Machine-learning estimates, not calculations

ML-HSE06 gives the Be-on-Ga substitution and substitutional As on the Ga site side by side in wurtzite GaN in P63mc a neutral binding energy of 2.64 eV. surrogate HSE06 predicts that an extra, interstitial lithium atom beside a fluorine interstitial in beta-Ga2O3 in C2/m has a binding energy (positive if they attract) (F_i(+1) + Li_i(+1) → F_i–Li_i(+2)) of 0 eV. ML-predicted HSE06 gives a complex of S on the Si site and an extra, interstitial Cr atom in silicon a neutral-state association energy of 1.4 eV. ML-estimated HSE06 gives an iron atom at an interstitial site beside silver replacing a lanthanum atom in rhombohedral LaAlO3 a complex binding energy, Ag_La(-2) + Fe_i(+3) → Ag_La–Fe_i(+1) of 2.14 eV. estimated HSE06 predicts that a C atom occupying a N site next to In in place of one Si atom in β-Si3N4 has a binding energy of the pair in charge state -2 of -1.06 eV. ML-HSE06 gives interstitial Na and Al occupying one Hf site side by side in HfO2 in Pca21 a fixed-charge binding energy (q = -2) of 0.38 eV. estimated HSE06 predicts that the 1NN complex of interstitial C with a single Hf atom replacing Al in theta-Al2O3 has an equilibrium binding energy at mid-gap of 0.53 eV. estimated HSE06 predicts that substitutional Cd on the Hf sublattice next to interstitial N in HfSiO4 in I41/amd has an association energy for Cd_Hf(-1) + N_i(+2) → Cd_Hf–N_i(+1) of 3.09 eV.